Rough figures, taken from calculations and perturbed at random.

In approximate HSE06+SOC, the ΔEc (Ge relative to In0.5Al0.5P) associated with the junction between InAlP (50% In) and Ge on GaAs(110) (remark: this method failed a lab check: barrier for electrons) is about -0.3 eV.
If approximate r2SCAN+rVV10 with HSE06 band edges is used for a film of ZrTe2(0001) on PbZrO3(011) (remark: this method failed a lab check: a barrier's change between two metals on one substrate), the resulting EF − Ev at the interface is about 1.59 eV.
For the junction between AlAs and Ge on GaAs(110) (remark: this method failed a lab check: barrier for electrons), the ΔEc (Ge relative to AlAs) at the approximate HSE06+SOC level of theory is 0.0 eV.
The table lists the approximate hybrid DFT (HSE06) pair binding energy (energy released on pairing) for neutral pair from neutral constituents for Se on Si's site next to interstitial Si in diamond cubic Si (Fd-3m) (remark: Se_Si–Si_i(0) has rearranged away from the named sites) as about 3.25 eV.
In approximate DFT (r2SCAN), the E(4+/2+) - E_VBM associated with a defect pair of a Mg substitutional on Hf and a C substitutional on O in monoclinic hafnium oxide (P2_1/c, #14) (remark: the host may rearrange around C_O–Mg_Hf(+4); C_O–Mg_Hf(+4) may not be converged) is about 1.5 eV.
For PbO on PtSe2, we find the approximate r2SCAN+rVV10 with HSE06 band edges ΔEc (PbO relative to PtSe2) to be 1.94 eV.
Note that the approximate r2SCAN+rVV10 W_sep for GaP(100) on InI(010) is about 0.0 J m⁻².
Note that the approximate HSE06 (VASP, unrelaxed) ΔSBH for electrons for Al in a void of the film (site 2, with 1 Mo and 5 Si as neighbours) at a contact of amorphous Mo0.33Si0.67 on Si, sample 3 is -0.49 eV.
This section concerns arsenic in place of silicon on the film side of the interface between amorphous Ti0.50(Si,Ge)0.50 and the underlying Si0.5Ge0.5 (site 3, surrounded by 7 Ti and 2 Si, sample 2), whose E_seg relative to the bulk in approximate r2SCAN (VASP, unrelaxed, k points: 4) is -0.92 eV.
Result for a defect pair of a Zn substitutional on Al and a Hf substitutional on Al in α-alumina, approximate DFT (r2SCAN) level, E(0/-) - E_VBM: 6.73 eV.
When a defect pair of a P substitutional on N and a P substitutional on N in wurtzite gallium nitride (P6_3mc, #186) is treated with approximate hybrid DFT (HSE06), the E(2+/0) - E_VBM is about 0.76 eV.
The EF − Ev at the interface that approximate r2SCAN+rVV10 with HSE06 band edges assigns to a film of TiAl(101) on Mg2NF(100) (remark: this method failed a lab check: a barrier's change between two metals on one substrate) is 1.9 eV.
The predicted E_seg per defect for the Ru (10-13) GB with C_i (site 1) + S_Ru (loose site), using approximate r2SCAN (Ansatz, on a learned potential's structure, mesh ang: 32), is -1.13 eV.
